Machine-learning estimates for materials that may not exist (not first-principles results)

* orthorhombic HgCu₂GeS₄ in Pmn2₁, S monovacancy (V_{S}): ML-r2SCAN with HSE06 band edges (remark: further charges may be stable) transition level ε(0/-1) measured from the VBM 1.09 eV
* hexagonal Pu₂N₂S (0001) surface in P6₃/mmc, from the bulk band edges: ML-r²SCAN ionization potential 5.53 eV